crystal  space group  case  functional  remark  result
Sr₃Nb₃Zn₃Cl₁₉  Fmm2, orthorhombic  Sr vacancy defect  ML-r²SCAN with HSE06 band edges  further charges may be stable  ε(-1/0) − E_v 0.7 eV
orthorhombic Ti₃Sn  -  (131)-oriented surface  ML-r2SCAN  -  r²SCAN adsorption energy of O -3.6 eV
largely disordered HfRu on amorphous ZrO2  -  -  ML-r2SCAN  a learned potential made the glass  unrelaxed W_sep 4.3 J m-2
BaYNiO₂(BO₃)  P4bm, tetragonal  -  ML-r²SCAN and HSE06  -  high-frequency relative permittivity 3.8
Ni3Ir on amorphous HfSiO4  -  -  ML-r2SCAN  a learned potential made the glass  unrelaxed W_sep 1.1 J m-2
Th₃Ga₂B₄  P6̄m2, hexagonal  -  ML-r2SCAN  -  bulk modulus 125 GPa
amorphous Si54Sc33Y7Al6 oxide  -  -  an ML model of a learned potential  -  ρ_mass 2.9 g/cc
amorphous Sb27Ge20Te28Se25  -  -  ML-r²SCAN+rVV10  a learned potential made the glass  ΔE_form 0.0 eV atom⁻¹
Ag₂PbSe₃  Cmc2₁, orthorhombic  -  ML-r²SCAN+rVV10  without LO-TO splitting  ω_max(Γ) 205 1/cm
bilayer Bi2Se3  -  -  ML-r²SCAN+rVV10  this method failed a lab check  work of separation 0.29 J m-2
C₄H₆IrN₃  I4̄2d, tetragonal  H vacancy defect  ML-r²SCAN+rVV10 with HSE06 band edges  further charges may be stable  ε(0/+1) − E_v 0.3 eV
NaSn(HPO₄)F  P2₁/c, monoclinic  -  ML-r²SCAN+rVV10  without LO-TO splitting  ω_max(Γ) 3397 1/cm
Ac₂Pd₃Ga₂  Cmcm, orthorhombic  -  ML-r2SCAN  -  formation energy per atom -0.8 eV atom⁻¹
CoAs/AlGaN₂(0001) Schottky junction  -  -  ML-r²SCAN with HSE06 band edges  this method failed a lab check  n-type Schottky barrier 1.6 eV
cubic NbN(100)/Na₃P(101̄0)  -  -  ML-r²SCAN+rVV10 with HSE06 band edges  this method failed a lab check  n-type Schottky barrier -0.1 eV
1L-SnS/Ru(112̄0)  -  -  ML-r²SCAN+rVV10  -  unrelaxed work of adhesion 4.3 J m-2
MnAs2O6  P63  neutral O vacancy, O-rich  ML-r2SCAN  -  defect formation energy 2.1 eV
Al₂O₃ covered by crystalline Hf₃NbN₄, interfacial oxygen 7 nm⁻²  -  -  ML-r2SCAN  a learned potential made the glass  unrelaxed W_sep 4.4 J m-2
zinc silicon nitride  Pmc2₁, orthorhombic  (010)-oriented surface  ML-r2SCAN  -  ionization potential 5.4 eV
Ag₃AuSeS  I2₁3, cubic  Er at the Ag position  ML-r²SCAN with HSE06 band edges  further charges may be stable; 4f levels left out  ε(0/+1) − E_v 1.0 eV
InAs  F-43m  interstitial H  ML-HSE06  further charges may be stable  ε(0/+1) − E_v 0.4 eV
PuAl6Ag10  P1  (010) surface  ML-r2SCAN  -  vacuum work function 4.3 eV
amorphous B72Si28 oxide  -  -  ML-r²SCAN with HSE06's shift  a learned potential made the glass; this method failed a lab check  estimated band gap energy by the Tauc method 8.1 eV
Ti₃Zr₂N₅  P6₃/mmc, hexagonal  (0001)-oriented surface  ML-r2SCAN  -  vacuum work function 4.4 eV
Ir₃Co₂NiSi₂  P4₂/mcm, tetragonal  -  ML-r2SCAN  -  bulk modulus 270 GPa
MgO(100)/CuRhO₂(011̄2) interface  -  -  ML-r²SCAN+rVV10 with HSE06 band edges  -  valence-band edge of MgO above that of CuRhO₂ -1.8 eV
AgInSiTe₄  I4̄, tetragonal  -  ML-r²SCAN+rVV10  -  κ_L (avg., isotopically pure, 300 K, r2SCAN-BTE) 2.2 W/(m·K)
titanium trisulfide  P2₁/m, monoclinic  H interstitial  an ML model of the study of a defect (r²SCAN+rVV10, against HSE06's band edges)  further charges may be stable  formation energy of the defect with the Fermi level at mid-gap, under growth conditions that favour it 1.4 eV
TaRuB₂  Pmc2₁, orthorhombic  -  ML-PBEsol  -  bulk modulus 307 GPa
amorphous Bi48Ga21Zn18Ge13 oxide  -  -  ML-r²SCAN+rVV10  a learned potential made the glass  ΔE_form -1.5 eV atom⁻¹
β-(In₀.₁₂₅Ga₀.₈₇₅)₂O₃/β-Al₀.₇₅In₀.₅Ga₀.₇₅O₃ heterojunction, (010) orientation, at the in-plane lattice constant of β-Al₁.₂₅Ga₀.₇₅O₃  -  -  an ML model of a dielectric-dependent hybrid with spin–orbit coupling  this method failed a lab check  valence-band edge of β-In₀.₂₅Ga₁.₇₅O₃ above that of β-Al₀.₇₅In₀.₅Ga₀.₇₅O₃ -0.1 eV
KTaO₃/Ba₀.₅Pb₀.₅Sn₀.₂₅Ti₀.₇₅O₃ heterojunction, (001) orientation, at the in-plane lattice constant of AgTaO₃  -  -  an ML model of a dielectric-dependent hybrid with spin–orbit coupling  this method failed a lab check  valence-band edge of KTaO₃ above that of Ba₀.₅Pb₀.₅Sn₀.₂₅Ti₀.₇₅O₃ -0.9 eV